Properties predicted by machine learning for materials that may not exist (not first-principles results)

Calculations on magnesium vacancy migration in rhombohedral MgHfO3 (magnesium hafnate) (R-3) (ion charge: 2, path: the easiest) with ML-r2SCAN on a learned potential's paths yield an Em of 1.67 eV. With ML-HSE, we obtain for La7BiO12 (Pa-3) a predicted energy gap of 3.97 eV. Calculations on I4/mmm Mn2Au(001) on C2/c Nb2O5(111) with ML-r2SCAN+rVV10 with HSE06 band edges (remark: this method failed a lab check) yield a Schottky barrier to the conduction band of 0.29 eV. Calculations on triclinic Li2CrV(PO4)2(OH)2 (P-1) with ML-r2SCAN+U yield a hole effective mass of 8.5 mₑ.